ML-r2SCAN predicts that La3Al3In2 in R3 has a Drude plasma frequency of 1.89 eV.

ML-r2SCAN+rVV10 gives AgLaBaTe₂S in Cmcm, #63 (remark: without LO-TO splitting) a maximum zone-center phonon frequency (no LO-TO splitting) of 234 cm-1.